{"compound": "orthorhombic TmGaO₃", "system": "O vacancy migration, ion charge: -2, path: the easiest", "method": "ML-r²SCAN on a learned potential's paths", "migration barrier [eV]": 0.60}
{"compound": "Y₆WO₁₂", "space_group": "R3̄", "system": "Y vacancy migration, ion charge: 3, path: the easiest", "method": "ML-HSE06 on a learned potential's paths", "migration barrier [eV]": 2.61}
{"compound": "Hf3Ti2C", "space_group": "P63/mmc", "system": "C migration by the interstitial mechanism, path: the easiest", "method": "ML-r²SCAN on a learned potential's paths", "migration barrier [eV]": 1.42}
{"compound": "Nb₃Si₆Ge₂C₂", "space_group": "P6₄22", "system": "Si vacancy migration, path: the easiest", "method": "ML-r²SCAN on a learned potential's paths", "migration barrier [eV]": 0.69}
{"compound": "CdInPS", "space_group": "R3m", "system": "migration of the S interstitial, path: the easiest", "method": "ML-r²SCAN+rVV10 on a learned potential's paths", "migration barrier [eV]": 0.62}
{"compound": "Sr₈IrPtO₁₂", "space_group": "Pc", "system": "Sr vacancy migration, ion charge: 2, path: the easiest", "method": "ML-HSE06 on a learned potential's paths", "migration barrier [eV]": 1.03}
{"compound": "NdSb3O9", "space_group": "P21/m", "system": "Nd migration by the vacancy mechanism, charge: 3, path: the easiest", "method": "ML-HSE06 on a learned potential's paths", "migration barrier [eV]": 3.73}
{"compound": "Ba₂UAs₃", "space_group": "C2", "system": "migration of the As interstitial, path: the easiest", "method": "ML-r²SCAN+rVV10 on a learned potential's paths", "migration barrier [eV]": 0.58}
{"compound": "Na₂O (disodium oxide)", "space_group": "P6₃/m", "system": "migration of the Na interstitial, ion charge: 1, path: the easiest", "method": "ML-r²SCAN on a learned potential's paths", "migration barrier [eV]": 0.30}
{"compound": "AlV6S12", "space_group": "Imm2", "system": "S migration by the interstitial mechanism, path: the easiest", "method": "ML-HSE06 on a learned potential's paths", "migration barrier [eV]": 0.49}
{"compound": "PuScRu₂", "space_group": "P6̄c2", "system": "Pu vacancy migration, path: the easiest", "method": "ML-r²SCAN on a learned potential's paths", "migration barrier [eV]": 1.29}
{"compound": "MgTiO₃ (magnesium metatitanate)", "space_group": "R3c", "system": "migration of the Mg interstitial, ion charge: 2, path: the easiest", "method": "ML-HSE06 on a learned potential's paths", "migration barrier [eV]": 1.81}
{"compound": "CaV₂O₆·4H₂O", "space_group": "P1̄", "system": "O vacancy migration, ion charge: -2, path: the easiest", "method": "ML-r²SCAN on a learned potential's paths", "migration barrier [eV]": 0.75}
{"compound": "NaCuZrS₃", "space_group": "C2/c", "system": "S vacancy migration, ion charge: -2, path: the easiest", "method": "ML-r²SCAN+rVV10 on a learned potential's paths", "migration barrier [eV]": 1.03}
{"compound": "Y₂O₂Te (yttrium oxytelluride)", "space_group": "R3̄m", "system": "Y vacancy migration, ion charge: 3, path: the easiest", "method": "ML-r²SCAN on a learned potential's paths", "migration barrier [eV]": 2.45}
{"compound": "AlTaO₄ (aluminium tantalate)", "space_group": "C2/m", "system": "Al vacancy migration, ion charge: 3, path: the easiest", "method": "ML-HSE06 on a learned potential's paths", "migration barrier [eV]": 1.81}